- Nb1 O25 Ta9 in I$\bar{4}$, tetragonal, at T = 300 K: ML-r2SCAN heat-capacity-weighted anharmonic linewidth (% of frequency) 3.64
- Mo3 O14 P2 Sr1 in P2$_{1}$/m, monoclinic, at T = 300 K: ML-r²SCAN+U heat-capacity-weighted anharmonic linewidth (% of frequency) 3.05
- CoNb$_{2}$O$_{6}$ (cobalt niobate) in Cc, monoclinic, at T = 300 K: ML-r2SCAN heat-capacity-weighted anharmonic linewidth (% of frequency) 2.71
- Na5NpO6 in C2/m, at 300 K: ML-r2SCAN heat-capacity-weighted anharmonic linewidth (% of frequency) 4.98
- BaSr2PbTe4 in Cmmm, at 300 K: ML-r2SCAN heat-capacity-weighted anharmonic linewidth (% of frequency) 2.65
- ZnSrMgWO6 in F-43m, at 300 K: ML-r2SCAN heat-capacity-weighted anharmonic linewidth (% of frequency) 5.02
- Cd4 Fr1 P3 in P4/mmm, tetragonal, at T = 300 K: ML-r2SCAN heat-capacity-weighted anharmonic linewidth (% of frequency) 4.21
- N48 Sc16 Te1 W15 in R3, rhombohedral, at T = 300 K: ML-r2SCAN heat-capacity-weighted anharmonic linewidth (% of frequency) 1.66